Crystal	Space group	Theory	Remark	Result
Cu2RbS3SeV(110) slab	Ama2, #40	ML-r²SCAN	-	specific surface energy 0.25 J m-2
Sr3ThSe7	Imm2	ML-r²SCAN+rVV10	-	bulk elastic modulus 46.0 GPa
glassy Ta–As–Te (35 at.% Ta, 32 at.% As and 33 at.% Te)	-	ML-r²SCAN	a learned potential made the glass	static dielectric constant ε0 20.7
glassy Hf0.68Zn0.23Ti0.09Ox	-	ML-r²SCAN+rVV10	a learned potential made the glass	tensile modulus 136 GPa